Estimates, from a fitted model

For each compound: ML-estimated Debye temperature [K]; ML-estimated atomic volume Ω [Å³]; ML-estimated highest zone-center phonon frequency [cm^-1]; ML-estimated bulk modulus [GPa]; ML-estimated enthalpy of formation ΔH_f [eV/atom]
KMgBi0.8Sb0.2 (P4/nmm) = 217, 32.8, 250, 25.3, -0.59
Ta6P16Ge7 = 377, 17.47, 430, 99, -0.43
Pd6W6C = 337, 14.25, 450, 296, -0.09
CuIr2Te3.79S0.21 = 159, 22.9, 260, 82, -0.27
Na3Bi2H10CI2O11 = 238, 13.25, 2900, 27.3, -1.21
Te2AsAu = 173, 25.7, 170, 53, -0.06
Bi5In3Zr (P63/mcm) = 133, 28.0, 150, 49.9, -0.23
YMgZn = 298, 22.9, 240, 55, -0.33